Formula & Space group & Case & Functional & Remark & Result \\
\hline
C2H6O6Sr & P2_12_12_1, #19 & - & ML-r2SCAN+rVV10 & - & electron effective mass 6.4 electron masses \\
1L GaTe on a Bi (0001) electrode & - & - & ML-r2SCAN+rVV10 with HSE06 band edges & this method failed a lab check & electron barrier 0.44 eV \\
P63/mmc V2GaC(0001) on P3121 BeF2(10-10) & - & - & ML-r2SCAN+rVV10 with HSE06 band edges & this method failed a lab check & electron barrier 3.35 eV \\
Ni1 W1 & Cmcm, #63 & (010) surface & an ML model of the study of adsorption in HSE06+D4 (starting from r2SCAN's structures) & - & adsorption energy of CO by HSE06+D4 -2.34 eV \\
TiAl(101) on SiO2(001) (α-cristobalite structure) & - & - & ML-r2SCAN+rVV10 & this method failed a lab check & work of separation 2.34 J/m² \\
Fe4 Ge6 Y1 & I-42m, #121 & (310) surface & ML-r²SCAN & - & work function 4.27 eV \\
BaxPb1−xTiO3 (x = 0.5)/Ba0.5Ca0.5Zr0.25Hf0.75O3 heterostructure, (001) orientation, at the in-plane lattice constant of LaAl0.25Sc0.75O3 & - & - & an ML model of a dielectric-dependent hybrid+SOC & this method failed a lab check & electron barrier from the first layer into the second 2.03 eV \\
Pb5Ta4O15 & P-3c1 & interstitial Ta & ML-DD-RSH-CAM & further charges may be stable & transition level above valence band (+1/0) 3.92 eV \\
YC2 deposited on CdTe (001) & - & - & ML-r2SCAN with HSE06 band edges & this method failed a lab check & electron barrier 0.01 eV \\
amorphous Se22Ga11S67 & - & - & an ML model of a learned potential & - & density 2.77 g/cm³ \\
As2 Mg2 O7 & P2_1/c, #14 & (10-1) surface, from the bulk band edges & ML-r²SCAN & - & ionization energy 8.30 eV \\
Pna21 BeSiN2(100) on P4/nmm WO3(001) & - & - & ML-r2SCAN+rVV10 & this method failed a lab check & work of separation 1.18 J/m² \\